Calculated results with some random noise added

m-HfO2, substitutional Mg on the Hf site immediately neighbouring a single N atom replacing O by approximate HSE06 (remark: the host may rearrange around Mg_Hf–N_O(+5); Mg_Hf–N_O(+5) may not be converged; the host may rearrange around Mg_Hf(+1)) -> binding energy of the complex formed via Mg_Hf(+1) + N_O(+4) → Mg_Hf–N_O(+5) 2.34 eV
θ-Al2O3, F_O-N_O pair by approximate HSE06 -> transition level above valence band (0/-2) 6.24 eV
ZrSiO4 (space group I41/amd), complex of the La_Zr substitutional defect and La occupying one Zr site at nearest-neighbour separation by approximate HSE06 -> binding energy (attraction positive) for La_Zr(-1) + La_Zr(-1) → La_Zr–La_Zr(-2) 0.2 eV
zinc-blende GaAs, nearest-neighbour configuration of a single S atom replacing As and the Mg-on-Ga substitution by approximate HSE06 -> binding energy for all-neutral constituents 1.73 eV
zircon-type HfSiO4, Si on Hf's site next to a vacancy of Hf by approximate HSE06 -> fixed-charge binding energy (q = -1) 2.74 eV
4H-SiC, Zr on interstitial sites carrying total charge +4 by approximate HSE06 -> hopping barrier for long-range diffusion (within the (0 0 1) plane) 2.11 eV
bixbyite In2O3 (space group Ia-3), nearest-neighbour pair of a single Mo atom replacing In and the Sn_In substitutional defect by approximate HSE06 -> complex binding energy, Mo_In(+3) + Sn_In(+1) → Mo_In–Sn_In(+4) -0.95 eV
HfZrO4 (space group Pc), Ta_Hf-V_Hf complex, an ordered alloy by approximate HSE06 (remark: the host may rearrange around Ta_Hf–v_Hf(+1); the host may rearrange around Ta_Hf–v_Hf(0)) -> transition level for +1/0 relative to the VBM 1.36 eV
cubic ZnTe, N on Te's site next to N on Te's site by approximate HSE06 (remark: the host may rearrange around N_Te–N_Te(+2)) -> transition level above valence band (+2/-2) 0.65 eV
InP (space group F-43m), Ga in interstitial configuration with charge +1, zinc-blende by approximate r2SCAN -> long-range migration barrier (in all three dimensions) 0.21 eV
Si-I, P on Si's site next to interstitial O by approximate HSE06 -> binding energy (positive if they attract) (Fermi level at mid-gap) 0.47 eV
beta-Ga2O3, nearest-neighbour configuration of the Fe_Ga substitutional defect and one Si atom in place of a host Ga atom by approximate HSE06 -> binding energy at E_F = mid-gap 0.1 eV
bulk 2H-WSe2, Ta on W's site next to a vacancy of W by approximate HSE06 -> -1/-2 thermodynamic level below the CBM 0.57 eV
diamond-cubic Ge (space group Fd-3m), first-neighbour pair formed by P occupying one Ge site and the Ge monovacancy by approximate HSE06 -> defect-pair binding energy for P_Ge(+1) + v_Ge(-1) → P_Ge–v_Ge(0) 0.63 eV
α-quartz GeO2 (space group P3121), nearest-neighbour configuration of Y substituting for Ge and one H atom in an interstitial position by approximate HSE06 (remark: Y_Ge can rearrange into a lower defect) -> binding energy (positive if they attract) (Y_Ge(0) + H_i(+1) → Y_Ge–H_i(+1)) 0.59 eV
diamond, substitutional Sn on the C sublattice diffusing with a C vacancy, q = -2 by approximate HSE06 (remark: r2SCAN's barrier changed by -0.90 eV from the smaller supercell to the larger, so it may not be converged in the cell's size) -> migration energy (in all three dimensions) 10.4 eV
LiTaO3 (space group R3c), Hf interstitial with charge +4, rhombohedral by approximate r2SCAN -> migration barrier (within the (0 0 1) plane) 4.14 eV
wurtzite GaN, Li-on-Ga substitution directly beside one H atom in an interstitial position by approximate HSE06 -> binding energy associated with Li_Ga(0) + H_i(+1) → Li_Ga–H_i(+1) 1.35 eV
fluorite CaF2, one Na atom in place of a host Ca atom as a nearest neighbour of the Na_Ca substitutional defect by approximate HSE06 -> depth of the -1/-2 level below the CBM 8.01 eV
wurtzite BeO, interstitial Hf atom carrying total charge +2 by approximate r2SCAN -> hopping barrier for long-range diffusion (within the (0 0 1) plane) 1.93 eV
wurtzite AlN, Ca replacing an Al atom paired with an O atom occupying a N site by approximate HSE06 -> binding energy, neutral complex from neutral partners 5.71 eV
sinoite (Si2N2O), O substituting for N directly beside the Si monovacancy by approximate HSE06 (remark: O_N–v_Si(-3) may not be converged; O_N–v_Si can rearrange into a lower defect; v_Si(-4) may not be converged; v_Si can rearrange into a lower defect) -> fixed-charge binding energy for O_N(+1) + v_Si(-4) → O_N–v_Si(-3) 5.11 eV
2H-WS2 (space group P63/mmc), C on S's site by approximate HSE06 -> 0/-1 thermodynamic level (from VBM) 0.38 eV
Cu (space group Fm-3m), vacancy-mediated indium diffusion, fcc, on Cu's site, paired with a vacancy of Cu by approximate r2SCAN -> migration energy (in all three dimensions) 1.2 eV
rhombohedral LaAlO3 (space group R-3c), Mg on Al's site next to Sr on La's site by approximate HSE06 (remark: the host may rearrange around Mg_Al–Sr_La(+2); the host may rearrange around Mg_Al–Sr_La(+1)) -> +2/+1 ionization level above the VBM -0.34 eV
cubic Y2O3, H_i-O_i pair by approximate HSE06 -> +1/-1 ionization level above the VBM 1.44 eV
SnO2 (space group P42/mnm), Cu interstitial in the +1 charge state, rutile by approximate r2SCAN -> migration barrier (along [0 0 1]) 0.05 eV
Ru (space group P63/mmc), W_Ru–V_Ru complex, hcp by approximate r2SCAN -> migration barrier (in all three dimensions) 2.49 eV
litharge-type SnO, V_O vacancy beside Y on the Sn site by approximate HSE06 (remark: Y_Sn–v_O(+1) has rearranged away from the named sites) -> complex binding energy with E_F at the conduction band's bottom 0.35 eV
InGaZnO4, Br_i, q = +1, ordered crystalline by approximate r2SCAN -> activation energy for migration (along [0 1 0]) 1.2 eV
TiO2 (space group I41/amd), interstitial B diffusion, anatase, charge +3 by approximate r2SCAN -> hopping barrier for long-range diffusion (in all three dimensions) 1.7 eV